Approximate values: calculated results with some random noise added.

The table lists the approximate HSE06 metastable transition level ε(+1/0) measured from the VBM for As_Te–As_Te in CdTe (remark: the host may rearrange around As_Te–As_Te(0); a lower state of As_Te–As_Te(+1) may be missing) as 0.1 eV.
For Fd-3m MgAl2O4(111) on Cm AlGa3N4(010) [wurtzite (11-20)], the approximate r2SCAN+rVV10 with HSE06 band edges VBM of MgAl2O4 relative to AlGa3N4 is -1.10 eV.
Entry for Y_Hf–v_O in ferroelectric orthorhombic HfO2: approximate HSE06 transition level ε(0/-1) measured from the VBM = about 4.14 eV.
Property: energy barrier for three-dimensional migration; system: H interstitial migration in MgO (singly positive); approximate HSE06 value: 0.2 eV.
Modelling H in an interfacial interstitial site of the Ge-on-Si(001) heterostructure (1.69×10¹⁴ cm⁻²) with approximate HSE06, one finds that the interface segregation energy E_seg with respect to bulk Ge is about -0.3 eV.
Modelling N_O–H_i in c-In2O3 with approximate r2SCAN, one finds that the metastable transition level ε(+3/+2) measured from the VBM is 0.43 eV.
The transition level ε(-1/-2) measured down from the CBM for Al on Zr's site next to a vacancy of O in monoclinic ZrO2 (P21/c) (remark: at or just beyond a band edge in HSE06), according to approximate PBE0, is 0.40 eV.
The entry for As replacing Ge or Si at the interface between Si0.5Ge0.5 and the Si(111) substrate (0.65×10¹⁴ cm⁻²) (remark: the alloy is an ordered stand-in) records the approximate r2SCAN segregation energy E_seg from the Si0.5Ge0.5 interior as about 0.0 eV.
Approximate HSE06 predicts the association energy (neutral defects, isolated defects minus complex) for Sr_Zr–Sr_Zr in m-ZrO2 (remark: the host may rearrange around Sr_Zr–Sr_Zr(0); the host may rearrange around Sr_Zr(0)) to be about 1.55 eV.
